Neural-network predictions for materials that may not exist:

Cm ScAl3N4(010) [wurtzite (11-20)] on Pm-3m BaSnO3(100), fit 2
functional: ML-r²SCAN+rVV10 with HSE06 band edges
valence band offset Ev(ScAl₃N₄) − Ev(BaSnO₃): 1.3 eV

Cmcm Sr3Sn2O7(100) on P42/mnm TiO2(100)
functional: ML-r²SCAN+rVV10 with HSE06 band edges
valence band offset Ev(Sr₃Sn₂O₇) − Ev(TiO₂): 1.3 eV